Neural-network predictions for known or invented materials (not calculations).

At the ML-r2SCAN+rVV10 with HSE06 band edges level, a Pnma LaYO3(110)/I4/mmm Bi2O2Se(101) junction shows a valence-band edge of the film above that of the substrate of -1.51 eV.
According to ML-r2SCAN+rVV10 with HSE06 band edges, an I-42m Zr3GeO8(001)/Pbam Pb3O4(100) junction has a valence-band edge of the film above that of the substrate of -1.47 eV.
At the ML-r2SCAN+rVV10 with HSE06 band edges level, a Fd-3m ZnAl2S4(110)/I-42d CdSiAs2(101) junction shows a valence-band edge of the film above that of the substrate of -1.84 eV.
According to ML-r2SCAN+rVV10 with HSE06 band edges, a P-31m CdAs2O6(10-11)/P42/mnm ZnF2(100) junction has a valence-band edge of the film above that of the substrate of 0.95 eV.
According to ML-r2SCAN+rVV10 with HSE06 band edges, P4/nmm PrOBr(001) on P4/nmm AgLaOS(001) (remark: 4f levels left out) has a valence-band edge of the film above that of the substrate of -3.32 eV.
According to ML-r2SCAN+rVV10 with HSE06 band edges, a F-43m AlSb(100)/C2/m Ga2O3(100) junction has a valence-band edge of the film above that of the substrate of 3.88 eV.
At the ML-r2SCAN+rVV10 with HSE06 band edges level, a Fm-3m CaS(100)/P-3m1 La2O3(0001) junction, fit 2 shows a valence-band edge of the film above that of the substrate of 1.05 eV.
According to ML-r2SCAN+rVV10 with HSE06 band edges, a Fm-3m SrTe(100)/P212121 BaGeO3(001) junction has a valence-band edge of the film above that of the substrate of 3.32 eV.
According to ML-r2SCAN+rVV10 with HSE06 band edges, a Fm-3m LiF(100)/I-42m Ag2BaGeS4(100) junction has a valence-band edge of the film above that of the substrate of -4.37 eV.
At the ML-r2SCAN+rVV10 with HSE06 band edges level, a C2/c SnNb2O6(100)/Pnma LaYO3(001) junction shows a valence-band edge of the film above that of the substrate of 1.03 eV.
At the ML-r2SCAN+rVV10 with HSE06 band edges level, Pnma SrZrO3(001) on R-3m Bi2GeTe4(0001) shows a valence-band edge of the film above that of the substrate of -2.04 eV.
At the ML-r2SCAN+rVV10 with HSE06 band edges level, a Fm-3m K2O(110)/P-43m Cu3VSe4(100) junction shows a valence-band edge of the film above that of the substrate of 0.46 eV.